Estimates for ideal, clean interfaces

Within ML-estimated r2SCAN+rVV10, the germanium dioxide (101) [P4$_2$/mnm]/silicon carbide (110) [F$\bar{4}$3m] interface is found to have a work of separation of 3.23 J/m².

the AlGaN$_2$(100) [Pmc2$_1$] [wurtzite (11-20)]/calcium carbonate (10$\bar{1}$4) [R$\bar{3}$c] interface was studied in ML-estimated r2SCAN+rVV10, where its work of separation equals 1.18 J/m².